formula, theory, remark, unrelaxed work of separation [J m-2]
Au3Ga gate on a-ZrO2, ML-DFT (r2SCAN), a learned potential made the glass, 1.0
Au3C gate on a-ZrO2, ML-DFT (r2SCAN), a learned potential made the glass, 0.9
"crystalline W3YN4 gate on a-Al2O3, with 2 interfacial O atoms per nm²", ML-DFT (r2SCAN), a learned potential made the glass, 2.6
Sc3Al gate on a-HfO2, ML-DFT (r2SCAN), a learned potential made the glass, 4.0